Rough figures, taken from calculations and perturbed at random

With approximate DFT-HSE06, we obtain for Ca on La's site next to a vacancy of La in rhombohedral LaAlO3 in R-3c (remark: the host may rearrange around Ca_La–v_La(0)) a binding energy (positive if they attract) (Ca_La(0) + v_La(0) → Ca_La–v_La(0)) of 1.35 eV.
Calculations on the ($\mathrm{Mg_{Hf}}$–$\mathrm{N_{O}}$) defect complex in o-HfO$_2$ in Pca2$_1$, orthorhombic with approximate DFT-HSE06 (remark: the host may rearrange around Mg_Hf–N_O(0); the host may rearrange around Mg_Hf(0)) yield a binding energy (positive if they attract) (between neutral defects) of 2.82 eV.
Calculations on interstitial He diffusion in fcc Ir with approximate DFT-r2SCAN yield a migration barrier (in all three dimensions) of 0.11 eV.
Calculations on the ($\mathrm{Y_{Zr}}$–$\mathrm{Y_{Zr}}$) defect complex in ordered Hf$_{0.5}$Zr$_{0.5}$O$_2$ in Pc, monoclinic (an ordered alloy) with approximate DFT-HSE06 (remark: the host may rearrange around Y_Zr–Y_Zr(+1); the host may rearrange around Y_Zr(+1)) yield a binding energy (positive if they attract) (Fermi level at the host's own trapped hole's level) of 1.35 eV.
With approximate DFT-r2SCAN, we obtain for Ga migration by the vacancy mechanism in Ni in Fm-3m (fcc, on Ni's site, paired with a vacancy of Ni) a migration barrier (in all three dimensions) of 0.69 eV.
With approximate DFT-HSE06, we obtain for Ge on Al's site next to interstitial H in alpha-Al2O3 in R-3c a binding energy (positive if they attract) (Ge_Al(+1) + H_i(-1) → Ge_Al–H_i(0)) of 1.75 eV.
Calculations on the ($\mathrm{Be_{B}}$–$\mathrm{V_{B}}$) defect complex in h-BN in P6$_3$/mmc, hexagonal with approximate DFT-HSE06 (remark: Be_B–v_B(0) can rearrange into a lower defect; Be_B–v_B(0) has rearranged away from the named sites; Be_B–v_B can rearrange into a lower defect) yield a transition level above valence band (0/-1) of 2.1 eV.
With approximate DFT-HSE06, we obtain for Si on Ga's site next to interstitial H in zinc-blende GaP in F-43m a binding energy (positive if they attract) (between neutral defects) of 2.05 eV.